Calculated results with some random noise added

approximate HSE06 run on α-Al2O3 in R-3c, Ca on Al's site next to Ti on Al's site finished: pairing energy (positive = bound) for Fermi energy at the valence band edge = 0.02 eV
approximate HSE06 run on rhombohedral lanthanum aluminate, Hf substituting for Al complexed with a missing O atom finished: pairing energy (positive = bound) for (Hf_Al-v_O)[2+] from Hf_Al[+] + v_O[+] = -0.15 eV
approximate HSE06 run on beta-Si3N4 in P63/m, Mg on Si's site next to interstitial O (remark: Mg_Si–O_i can rearrange into a lower defect) finished: pairing energy (positive = bound) for (Mg_Si-O_i)[-] from Mg_Si[-] + O_i[0] = 1.08 eV
approximate HSE06 run on β-Ga2O3 in C2/m, Al on Ga's site next to Mg on Ga's site finished: pairing energy (positive = bound) for neutral pair from neutral constituents = 0.2 eV
approximate HSE06 run on diamond (carbon), substitutional B atom complexed with a substitutional Be atom finished: pairing energy (positive = bound) for Fermi energy at mid-gap = -0.52 eV
approximate HSE06 run on alpha-tin monoxide, Ga substituting for Sn complexed with Ga substituting for Sn finished: pairing energy (positive = bound) for Fermi energy at the valence band edge = 0.85 eV
approximate HSE06 run on 2H-WSe2 in P63/mmc, Cl on Se's site next to Ta on W's site finished: pairing energy (positive = bound) for (Cl_Se-Ta_W)[0] from Cl_Se[+] + Ta_W[-] = 0.16 eV
approximate HSE06 run on gallium arsenide (GaAs), S substituting for As complexed with interstitial H finished: pairing energy (positive = bound) for neutral pair from neutral constituents = 1.63 eV
approximate HSE06 run on Cu2O in Pn-3m, N on O's site next to Zn on Cu's site finished: pairing energy (positive = bound) for neutral pair from neutral constituents = 1.5 eV
approximate HSE06 run on α-quartz silica, C substituting for Si complexed with Mg substituting for Si (remark: C_Si–Mg_Si can rearrange into a lower defect) finished: pairing energy (positive = bound) for (C_Si-Mg_Si)[-] from C_Si[0] + Mg_Si[-] = 1.55 eV
approximate HSE06 run on hexagonal lanthanum oxide, Hf substituting for La complexed with Hf substituting for La finished: pairing energy (positive = bound) for (Hf_La-Hf_La)[0] from Hf_La[-] + Hf_La[+] = 0.42 eV
approximate HSE06 run on monoclinic ZrO2 in P21/c, Mg on Zr's site next to a vacancy of O finished: pairing energy (positive = bound) for (Mg_Zr-v_O)[2-] from Mg_Zr[2-] + v_O[0] = 0.08 eV
approximate HSE06 run on rutile (titanium dioxide), Al substituting for Ti complexed with interstitial H (remark: sensitive to the host's soft mode) finished: pairing energy (positive = bound) for (Al_Ti-H_i)[0] from Al_Ti[-] + H_i[+] = -0.33 eV
approximate HSE06 run on cubic scandium oxide, F substituting for O complexed with interstitial H finished: pairing energy (positive = bound) for Fermi level at the host's own trapped hole's level = -0.06 eV
approximate HSE06 run on HZO (HfZrO4) in Pc, no. 7, Sc substituting for Hf complexed with a missing O atom, ordered mixed crystal finished: pairing energy (positive = bound) for (Sc_Hf-v_O)[2-] from Sc_Hf[-] + v_O[-] = -0.06 eV
approximate HSE06 run on calcium fluoride (CaF2) in Fm-3m, no. 225, O substituting for F complexed with O substituting for F finished: pairing energy (positive = bound) for (O_F-O_F)[0] from O_F[0] + O_F[0] = 1.3 eV